Read every value below as a machine-learned estimate of what the stated method would give, not as a calculation or measurement. Some random noise has been added.

In this work, the work of separation for the Rh(111)/β-YF3-type YF₃(010) interface after the addition of C at a dose of 1.1e15 cm^-2 (remark: not checked against measurements) at the ML-r2SCAN level is about 0.1 J/m2.
Based on ML-HSE06, the incremental binding energy (separate cluster and interstitial minus the combined complex, all neutral) for a single B interstitial trapped by the P4V cluster in diamond cubic Si is estimated at 3.5 eV.
Next is a V_Ti-Bi_Sr pair in antiferrodistortive SrTiO₃, where ML-HSE06 puts the pair binding energy (positive if bound) for neutral pair from neutral constituents at 4.1 eV.
The ML-r2SCAN functional places the interfacial segregation energy for the Zr interstitial sitting between the Hf₄CuSi₄ film and the SiGe(110) surface (remark: an idealized interface) at -4.29 eV.
Method: ML-r2SCAN; property: relaxed film-substrate work of separation; structure: an overlayer of Zn(0001) on B-terminated CuAl2-type W₂B(001) with 6.5e14 S atoms per square centimetre at the buried interface (remark: not checked against measurements); value: 0.2 J/m2.
When one O atom in an interstitial position held at a complex of one vacancy and three P on adjoining lattice sites in diamond-cubic germanium (Fd$\bar{3}$m, no. 227) is treated with ML-HSE06, the interstitial trapping energy (energy before capture minus energy after, neutral charge states throughout) is 1.3 eV.
For a system consisting of Ni at an interstitial site at an interface site in the Cu (fcc)/Si(111) stack (remark: an idealized interface), the ML-r2SCAN interface segregation energy (lowest-energy interface site minus semiconductor bulk site) is about -1.00 eV.
ML-HSE06 pairing energy for neutral pair from neutral constituents (positive = bound) for interstitial F next to interstitial Zn in CuAu-I ordered InGaAs2 (P-4m2, an ordered alloy): about 1.1 eV.
Checked the ML-HSE06 capture energy (drop in energy on adding one neutral interstitial to the neutral cluster) for the Zn_i defect added to a cluster of two Si substituted next to a vacancy in diamond-cubic Ge (Fd-3m) and got 4.7 eV.
Here the Eb for neutral defects (> 0 is attractive) for a nickel–cobalt defect pair (Ni(i)–Co(i)) in Si is given by ML-HSE06 as 1.27 eV.
The entry for one Co atom in an interstitial position at the Ge(111) face beneath a layer of TaPd₃ (remark: an idealized interface) records the ML-r2SCAN bulk-to-interface segregation energy as -2.91 eV.
